Estimates, from a fitted model

# ML-estimated volume per atom [Å³]; ML-estimated volume modulus [GPa]; ML-estimated Young's modulus [gigapascals]
La2Sb4Mn3S12 is 22.5, 46.1, 57
SrRh5 is 17.28, 158, 193
TmSn2Rh10 is 15.50, 206, 215
cubic Cs4Ge23 (Pm-3n, #223) is 24.7, 54, 75
TiSO is 14.86, 90, 118
Tm4MgCo2Si4 is 18.27, 101, 166
NaSr4Si8H16O28F is 10.75, 55, 71
Sr2CrGaO5 is 13.28, 129, 167
Ca12Si17(B4O29)2 is 11.14, 119, 158
Ge10AsOF4 is 19.58, 39.2, 49.5
ZnN2O6 is 12.00, 27.1, 30.0
Cs2Sr3(P2O7)2 is 16.60, 42.1, 56
TiBeGe is 13.42, 127, 225
Sr3Er4O9 (R3) is 15.50, 120, 156
Rb17H11S2 is 30.9, 11.5, 16.6
CeNiPt is 17.98, 125, 114
BaTmAgSe3 is 26.2, 49.2, 67
H3NiPSiO7 is 9.36, 73, 112
MnAg4Bi2S6 is 21.7, 47.3, 44.1
Ce5W4 is 24.5, 64, 63
AlH5C2SOF6 is 10.79, 15.0, 24.1
SnIO is 25.8, 26.7, 37.3
Sr3Fe2O8 is 12.50, 118, 135
Ba4Y2V2O11 is 15.10, 116, 162
Sn2H3CAsO3Br2 is 17.46, 18.1, 25.3
Hf2Ti5Mn3B6O26 is 9.99, 175, 202
NaHoTe2 is 31.2, 31.9, 48.4
TbH4Se2NO8 is 11.92, 39.5, 44.6
Bi2PdF12 is 14.37, 26.7, 35.9
CuH2IrO4 is 9.36, 85, 89
PrNi0.95Co0.05Ge is 19.81, 99, 101
LaCl3F6 is 19.06, 16.7, 21.0